Y$_{5}$Ir$_{4}$Sn in P4/mmm, No. 123 by ML-r2SCAN => interband ε2 (0.5 eV) 80
VRuRh6Ir in Fmm2 by ML-r2SCAN => interband ε2 (0.5 eV) 217
Ca2CuIn3 in Cm by ML-r2SCAN => interband ε2 (0.5 eV) 35.3
Ba$_{2}$Pd$_{6}$AsP in R$\bar{3}$m, No. 166 by ML-r2SCAN => interband ε2 (0.5 eV) 44.0
YbCuGa in P$\bar{6}$2m, No. 189 by ML-r2SCAN => interband ε2 (0.5 eV) 95
Mn8Cu3IrRh4 in I4/mmm by ML-r2SCAN => interband ε2 (0.5 eV) 62
TaAuCoRu in F$\bar{4}$3m, No. 216 by ML-r2SCAN => interband ε2 (0.5 eV) 51
Nb$_{6}$PdSc in Pm$\bar{3}$, No. 200 by ML-r2SCAN => interband ε2 (0.5 eV) 125
SrMgZrCu in P4mm, No. 99 by ML-r2SCAN => interband ε2 (0.5 eV) 56
Ti3TaGa2C2 in P3m1 by ML-r2SCAN => interband ε2 (0.5 eV) 36.9
BaPd$_{4}$Al$_{6}$ in P$\bar{6}$m2, No. 187 by ML-r2SCAN => interband ε2 (0.5 eV) 87
MgAg2In in P63/mmc by ML-r2SCAN => interband ε2 (0.5 eV) 28.2
Ca$_{4}$Fe$_{4}$Co$_{6}$Ni$_{3}$Ir$_{3}$ in P3m1, No. 156 by ML-r2SCAN => interband ε2 (0.5 eV) 64
ScMgCu$_{3}$ in Cmcm, No. 63 by ML-r2SCAN => interband ε2 (0.5 eV) 94
La$_{2}$Ir$_{2}$Cu in Immm, No. 71 by ML-r2SCAN => interband ε2 (0.5 eV) 41.6
YPtAu$_{2}$ in I$\bar{4}$m2, No. 119 by ML-r2SCAN => interband ε2 (0.5 eV) 4.6
YNi$_{4}$Fe$_{12}$ in Im$\bar{3}$, No. 204 by ML-r2SCAN => interband ε2 (0.5 eV) 85
YPd$_{4}$In$_{6}$ in I$\bar{4}$2m, No. 121 by ML-r2SCAN => interband ε2 (0.5 eV) 39.7
Na$_{3}$Sn$_{5}$ in I4/mmm, No. 139 by ML-r2SCAN => interband ε2 (0.5 eV) 90
Sr$_{3}$Sc$_{6}$Si$_{3}$B$_{3}$W in P31m, No. 157 by ML-r2SCAN => interband ε2 (0.5 eV) 27.8
Co$_{12}$CuIn$_{3}$ in P4/mmm, No. 123 by ML-r2SCAN => interband ε2 (0.5 eV) 90
ScMgPt in P-3m1 by ML-r2SCAN+rVV10 => interband ε2 (0.5 eV) 73
RhIr2 in I4/mcm by ML-r2SCAN => interband ε2 (0.5 eV) 135
VWFe4 in F-43m by ML-r2SCAN => interband ε2 (0.5 eV) 71
La5MgY4 in P4/mmm by ML-r2SCAN => interband ε2 (0.5 eV) 63
HoNiV in P-62m by ML-r2SCAN => interband ε2 (0.5 eV) 63
Ba$_{10}$In$_{9}$Ag$_{6}$Ru$_{15}$ in Pmc2$_{1}$, No. 26 by ML-r2SCAN => interband ε2 (0.5 eV) 42.4
Ir3Zn2Si in Cmmm by ML-r2SCAN => interband ε2 (0.5 eV) 21.2
Pd$_{10}$S$_{6}$O$_{9}$ in R$\bar{3}$c, No. 167 by ML-r2SCAN+rVV10 => interband ε2 (0.5 eV) 20.1
Mo$_{2}$Pd$_{9}$Cu in P4/mmm, No. 123 by ML-r2SCAN => interband ε2 (0.5 eV) 83
Sc$_{2}$Mn$_{3}$Cu$_{9}$P$_{7}$ in P$\bar{6}$, No. 174 by ML-r2SCAN => interband ε2 (0.5 eV) 17.2
Hf$_{2}$AgAu$_{3}$Ga$_{4}$ in P$\bar{4}$m2, No. 115 by ML-r2SCAN => interband ε2 (0.5 eV) 53